the Si(001)–Nb₃Sn interface, with interfacial La was studied in ML-r2SCAN, where its interface energy E_int equals 0.28 J/m².
Within ML-r2SCAN, the InP(001)–Ru₂B₃ interface is found to have an interface energy E_int of 1.13 J/m².
the AlGaN₂(101̄0)–Os interface was studied in ML-r2SCAN, where its interface energy E_int equals 3.47 J/m².
Within ML-r2SCAN, the SiGe(110)–NiSi interface is found to have an interface energy E_int of 1.36 J/m².
Ni3Sn4 on Si(111), with segregated Pt was studied in ML-r2SCAN, where its interface energy E_int equals 0.11 J/m².
Within ML-r2SCAN, the Cd₂SeTe(001)–RhAs interface is found to have an interface energy E_int of 0.80 J/m².
Within ML-r2SCAN, HfNi2Si2 on InAlP2(001) is found to have an interface energy E_int of 0.74 J/m².
Within ML-r2SCAN, the InAlAs₂(110)–Ir₂P interface is found to have an interface energy E_int of 0.78 J/m².
Ni3Ge on AlGaAs2(001) was studied in ML-r2SCAN, where its interface energy E_int equals 1.13 J/m².
Within ML-r2SCAN, the CdS(101̄0)–ZrVSi interface is found to have an interface energy E_int of -0.43 J/m².
Within ML-r2SCAN, Hf2Si on InP(110) is found to have an interface energy E_int of 0.40 J/m².
the GaN(101̄0)–K interface was studied in ML-r2SCAN, where its interface energy E_int equals 1.45 J/m².
Within ML-r2SCAN, Hf2Ga3 on 3C-SiC(110) is found to have an interface energy E_int of 2.11 J/m².
Within ML-r2SCAN, the In₂AsP(110)–Y₂Au interface is found to have an interface energy E_int of -1.77 J/m².
the GaAs(001)–LuSi interface was studied in ML-r2SCAN, where its interface energy E_int equals -0.28 J/m².
Within ML-r2SCAN, the Si(001)–MoNi₃ interface, with interfacial Cl is found to have an interface energy E_int of -0.15 J/m².